These calculated values have been blurred a little, so none is exact

- BN (space group P63/mmc), S migration by the vacancy mechanism, hexagonal, on N's site, paired with a vacancy of N, charge +2: approximate r²SCAN (remark: The guest and the vacancy have formal charges of one sign, so they may repel, and be kept together only by the definition; At the highest saddle the closed shell isn't the lowest electronic state) 3D migration barrier 5.62 eV
- monoclinic hafnium(IV) oxide (space group P21/c, No. 14), interstitial sulfur diffusion, monoclinic, q=+2: approximate HSE06 Em in the (1 0 0) plane 2.39 eV